crystal  space group  method  −ε<sub>1</sub>/ε<sub>2</sub> at 633 nm
ZrAgIn<sub>2</sub>  P4/mmm  ML-r2SCAN meta-GGA  0.00
Cd<sub>4</sub>Ti<sub>8</sub>N<sub>7</sub>  R-3m  ML-r²SCAN+rVV10  0.27
LaPd<sub>4</sub>Rh  F-43m  ML-r2SCAN meta-GGA  0.19
Al<sub>5</sub>TiRh<sub>6</sub>  Cmmm  ML-r2SCAN meta-GGA  0.00
SrPtSn<sub>6</sub>  P4/mmm  ML-r2SCAN meta-GGA  0.22
MnPd<sub>6</sub>Ga<sub>5</sub>  Cmmm  ML-r2SCAN meta-GGA  0.62
Rh<sub>9</sub>Pt<sub>2</sub>Pd  P4/mmm  ML-r2SCAN meta-GGA  1.17
Ga<sub>3</sub>Cu<sub>2</sub>Sn<sub>3</sub>  Cmcm  ML-r2SCAN meta-GGA  1.11
Pt<sub>3</sub>Ni<sub>5</sub>  F-43m  ML-r2SCAN meta-GGA  0.69
NiRhMgGe  F-43m  ML-r2SCAN meta-GGA  0.06
Sr<sub>2</sub>GaPt<sub>3</sub>As<sub>4</sub>  I4/mmm  ML-r2SCAN meta-GGA  0.12
Y<sub>6</sub>Pd<sub>5</sub>Al  Cmmm  ML-r2SCAN meta-GGA  0.43
NiPt4Cu4  I4/mmm  ML-r2SCAN meta-GGA  0.65
BaEu<sub>3</sub>Si  Pm-3m  ML-r2SCAN meta-GGA  0.02
La<sub>4</sub>Y<sub>9</sub>Al<sub>24</sub>Cu  Im-3m  ML-r2SCAN meta-GGA  0.11
SrAg<sub>8</sub>Ge<sub>4</sub>  I4/mmm  ML-r2SCAN meta-GGA  0.52
Sc7Mg2  P-31m  ML-r2SCAN meta-GGA  0.31
Mg<sub>2</sub>ZrNbSbC  I4mm  ML-r2SCAN meta-GGA  0.03
LiTb3Mg2In6Cu4  P63/mmc  ML-r2SCAN meta-GGA  0.21
Gd<sub>6</sub>Ga<sub>2</sub>OHf  Fm-3m  ML-r2SCAN meta-GGA  0.12
MnTi<sub>6</sub>Al  P4/mmm  ML-r2SCAN meta-GGA  0.07
LaYIn2Cu6  P4/mbm  ML-r2SCAN meta-GGA  0.49
BaRuIn<sub>3</sub>  Pm-3m  ML-r2SCAN meta-GGA  0.00
ScInAg  P2<sub>1</sub>/c  ML-r2SCAN meta-GGA  0.18